Machine-learning estimates, not calculations

the Ru (0001)–tugarinovite-type WO2 (100) interface was studied in ML-r2SCAN+rVV10 (remark: this method has passed no lab check, and failed one on pairs that react), where its work of separation equals 2.4 J/m².

Within ML-r2SCAN+rVV10, a monoclinic TiO (201)/orthorhombic LaYO3 (001) stack (remark: this method failed a lab check: work of separation) is found to have a work of separation of 1.8 J/m².